Rough figures, taken from calculations and perturbed at random.

The highest saddle-point energy for solute jumps that approximate hybrid DFT (HSE06) assigns to V_Cd-mediated Mg_Cd diffusion in zincblende cadmium(II) telluride (charge state -2) is about 1.0 eV.
Q: What is the approximate DFT (r2SCAN) highest saddle-point energy for solute jumps for V_Si-mediated P_Si diffusion in fluorite-type cobalt disilicide? A: about 2.3 eV.
The highest saddle-point energy for solute jumps that approximate hybrid DFT (HSE06) assigns to V_Al-mediated In_Al diffusion in corundum aluminum(III) oxide (charge state -3) is 2.37 eV.
The entry for V_O-mediated F_O diffusion in bixbyite diindium trioxide (charge state +1) (remark: r2SCAN's barrier changed by -0.48 eV from the smaller supercell to the larger, so it may not be converged in the cell's size; The final single points moved r2SCAN's barrier by +0.17 eV, so it depends on the k-points, or on which electronic state a run finds; At the lowest form or the saddle a carrier is only weakly bound, and spreads over much of the supercell) records the approximate DFT (r2SCAN) highest saddle-point energy for solute jumps as about 0.90 eV.
Modelling Se migration by the vacancy mechanism in Ge (Fd-3m, diamond-cubic, on Ge's site, paired with a vacancy of Ge, charge -2) with approximate hybrid DFT (HSE06), one finds that the highest saddle-point energy for solute jumps is 1.19 eV.
Evaluating the highest saddle-point energy for solute jumps for V_Zr-mediated Sc_Zr diffusion in monoclinic zirconium(IV) oxide (charge state -5) (remark: The guest and the vacancy have formal charges of one sign, so they may repel, and be kept together only by the definition) with approximate DFT (r2SCAN) gives 2.32 eV.
The approximate DFT (r2SCAN) functional places the highest saddle-point energy for solute jumps for Co migration by the vacancy mechanism in TiN (Fm-3m, rock-salt, on Ti's site, paired with a vacancy of Ti) (remark: The lowest form has the vacancy as far from the guest as the definition allows, so they may repel, and be kept together only by the definition) at 1.68 eV.
Approximate DFT (r2SCAN) highest saddle-point energy for solute jumps for V_Mg-mediated Cd_Mg diffusion in rocksalt magnesium monoxide (charge state -2): 1.66 eV.
Next is Al migration by the vacancy mechanism in C (Fd-3m, diamond-cubic, on C's site, paired with a vacancy of C, charge -2, unpaired electrons: 1) (remark: The r2SCAN search in the smaller supercell gave a path whose top lies 0.2 eV above this path's highest saddle in that same cell), where approximate hybrid DFT (HSE06) puts the highest saddle-point energy for solute jumps at about 7.6 eV.
For Zn migration by the vacancy mechanism in Ti (P63/mmc, hcp, on Ti's site, paired with a vacancy of Ti), the highest saddle-point energy for solute jumps expected from approximate DFT (r2SCAN) is 0.56 eV.
The approximate hybrid DFT (HSE06) result for the highest saddle-point energy for solute jumps of V_As-mediated N_As diffusion in zincblende gallium monoarsenide (charge state -1) (remark: The lowest form's or the saddle's largest moves, in the smaller cell and then in HSE06, add up to over 0.8 Å, so HSE06's value is less sure) is about 2.33 eV.
What does approximate hybrid DFT (HSE06) give for the highest saddle-point energy for solute jumps of V_Cd-mediated In_Cd diffusion in zincblende cadmium(II) telluride (charge state -1)? 1.16 eV.
